Sc4Al10WAu10 (C2/m) by ML-r²SCAN (remark: without LO-TO splitting) => top zone-centre optical mode 358 cm⁻¹
Fr2KSb (P-1) by ML-r2SCAN+rVV10 (remark: without LO-TO splitting) => top zone-centre optical mode 119 cm⁻¹
Au5Fe4La10Zr2 (P3m1) by ML-r²SCAN => shear elastic modulus 15 GPa
a-Nb0.39Ti0.31Si0.25Ta0.05O2.22 by ML-r2SCAN with HSE06's shift (remark: a learned potential made the glass; this method failed a lab check) => estimated optical band gap (Tauc) 4.3 eV
InGaAl2O6 (C2/m), (100) surface, from the bulk band edges by ML-HSE => VBM depth below vacuum 7.9 eV
LaH2 (110) [Fm-3m] deposited on Li2Te (110) [Fm-3m] by ML-r2SCAN+rVV10 with HSE06 band edges (remark: this method failed a lab check) => n-SBH 0.5 eV
Pr17Dy6ScO36 (P1) by ML-HSE (remark: 4f levels left out) => estimated energy band gap 5.4 eV
(100)-oriented F4PdSr surface (C2/m) by ML-r²SCAN => VBM depth below vacuum 6.8 eV